## Na4SnO4 [P-1], at 300 K
ML-r2SCAN meta-GGA results
frequency below which heat is carried (90%): 147 cm-1

## TeCu2BeS4 [Ama2], at 300 K
ML-r2SCAN meta-GGA results
frequency below which heat is carried (90%): 81 cm-1

## GaH3Mo2O6 [P-1], at 300 K
ML-r2SCAN meta-GGA results
frequency below which heat is carried (90%): 165 cm-1

## RbYTe2 [R-3m], at 300 K
ML-r²SCAN+rVV10 results
frequency below which heat is carried (90%): 96 cm-1

## BiTaO4 [I4_1/a], at 300 K
ML-r2SCAN meta-GGA results
frequency below which heat is carried (90%): 409 cm-1

## CoScF6 [R-3], at 300 K
ML-r²SCAN+U results
frequency below which heat is carried (90%): 260 cm-1

## Na4SiO4 [P4/n], at 300 K
ML-r2SCAN meta-GGA results
frequency below which heat is carried (90%): 199 cm-1

## PdS [P42/mmc], at 300 K
ML-r2SCAN meta-GGA results
frequency below which heat is carried (90%): 142 cm-1

## KHS2O7 [P21/c], at 300 K
ML-r²SCAN+U results
frequency below which heat is carried (90%): 225 cm-1

## YPSe3 [P-1], at 300 K
ML-r²SCAN+rVV10 results
frequency below which heat is carried (90%): 92 cm-1

## KEuGeO3 [Pna2_1], at 300 K
ML-r2SCAN meta-GGA results
frequency below which heat is carried (90%): 131 cm-1

## BaTi2SnS6 [P1], at 300 K
ML-r²SCAN+rVV10 results
frequency below which heat is carried (90%): 147 cm-1